Estimates from a network trained on simulations for possibly hypothetical materials.

Calculations on the (110) surface plane of LiBH3 [C2/m] with ML-r²SCAN+rVV10 yield an ionization energy of 6.26 eV.
With ML-r²SCAN+rVV10 with HSE06 band edges, we obtain for the TiAlN2(001) [P4/mmm] [rock salt (100)]/Ag2BaSnSe4(001) [I222] interface (remark: this method failed a lab check) an electron barrier of 0.33 eV.
Calculations on the LiZn(100) [Fd-3m]/MgMoO4(110) [C2/m] interface with ML-r²SCAN+rVV10 with HSE06 band edges (remark: this method failed a lab check) yield an electron barrier of 0.53 eV.
With ML-r²SCAN, we obtain for BaPd3As8 [R-3] a plasma frequency of 2.36 eV.
Calculations on Pb3Ti2S7 [Pnma] with ML-r²SCAN+rVV10 yield a formation energy of -1.07 eV/atom.
With ML-r²SCAN, we obtain for Sr2PdF6 [Cmce] a mean electron effective mass of 32 m_e.
Calculations on Cmcm BaPdS2(010) on Fm-3m BaSe(100) with ML-r²SCAN+rVV10 with HSE06 band edges yield a valence offset (film less substrate) of 0.23 eV.
With ML-r²SCAN, we obtain for TlPd4Te2Cl4 [I-4m2] an estimated band gap of 0.00 eV.
With ML-r²SCAN with HSE06's shift, we obtain for non-crystalline Al38P29Se33 (remark: a learned potential made the glass; this method failed a lab check) an estimated Tauc gap of 2.26 eV.
With ML-HSE, we obtain for CaCdI4 [C2/m] an estimated band gap of 3.28 eV.
Calculations on antisite Os on the Si sublattice in OsSi2P4 [Pc] with ML-r²SCAN with HSE06 band edges (remark: further charges may be stable) yield a transition level above valence band (0/-1) of 1.19 eV.
Calculations on the CoB(001) [Pnma]/Mg3P2(110) [Ia-3] interface with ML-r²SCAN+rVV10 with HSE06 band edges (remark: this method failed a lab check) yield an electron barrier of 0.54 eV.